* olivine manganese(III) orthophosphate(010) slab, from the bulk band edges: ML-r2SCAN+U ionization energy 8.27 eV
* CaCuZn4 (P-6m2): ML-r2SCAN electrical resistivity at 300 K 13.0 μΩ cm
* Mo2SiP2 (P4/mbm), (201) surface: ML-r2SCAN specific surface energy 1.38 J m-2
* BaSrPoPbF12 (P21/c): ML-r2SCAN+U and HSE06 static dielectric constant ε_0 10.7
* GaAs/In0.0625Al0.1875Ga0.75As0.375P0.625 on GaAs(001): ML-HSE06+SOC (remark: this method failed a lab check) hole barrier from GaAs into In0.0625Al0.1875Ga0.75As0.375P0.625 0.30 eV
* amorphous Hf–Nb–La–Ti–O (18.2 at.% Hf, 6.6 at.% Nb, 5.3 at.% La, 3 at.% Ti and 66.9 at.% O): ML-r2SCAN with HSE06's shift (remark: a learned potential made the glass; this method failed a lab check) predicted Tauc bandgap E_g 4.41 eV
* SrMnO2Br (Cmcm): ML-r2SCAN formation energy per atom -2.46 eV atom⁻¹
* Fm-3m ZrO2(111) on Fm-3m NaBr(100): ML-r2SCAN+rVV10 with HSE06 band edges hole barrier from ZrO2 into NaBr -0.76 eV
* Si0.5Nb0.5O1.37N0.59/4H-SiC interface: ML-r2SCAN with hybrid band edges (remark: a learned potential made the glass; this method failed a lab check) electron barrier from 4H-SiC into Si0.5Nb0.5O1.37N0.59 0.08 eV
* MnMgGe (Ima2): ML-r2SCAN plasma frequency ω_p 1.69 eV
* Tl2Sn2TeS4 (C2/c): ML-r2SCAN+rVV10 G 11.4 GPa
* MgRhO3(10-14) slab (R-3): ML-r2SCAN specific surface energy 1.41 J m-2